Q: What does ML-DFT (r2SCAN) give for the RhPdPt (001) surface (No. 59)?
A: The work function is 5.10 eV.

Q: What does ML-r²SCAN+rVV10 give for InCuS6 (P-1)?
A: The predicted band gap is 0.46 eV.

Task: estimate the ML-DFT (r2SCAN) result for Ca2Cu2ZrS5 (No. 4) (at T = 300 K).
Answer: isotopically pure lattice thermal conductivity 1.18 W/(m K)

Q: What does ML-DFT (r2SCAN) give for the Ta3ScC4 (010) surface (No. 37)?
A: The work function is 3.55 eV.

Task: estimate the ML-DFT (r2SCAN) result for the MnNb2Ir2Zn3 (001) surface (No. 122).
Answer: work function 4.15 eV

Task: estimate the ML-r²SCAN+rVV10 with HSE06 band edges result for monolayer GeS on AuAl2(111) (remark: this method failed a lab check).
Answer: electron barrier 0.96 eV

Task: estimate the ML-r²SCAN+U result for Fe2BAs3O12 (No. 176) (remark: without LO-TO splitting).
Answer: highest zone-center phonon 1192 cm-1

Task: estimate the ML-r²SCAN+rVV10 result for a film of MgGeAs2 (110) on monoclinic Ga2O3 (100) (remark: this method failed a lab check).
Answer: work of separation 0.60 J/m²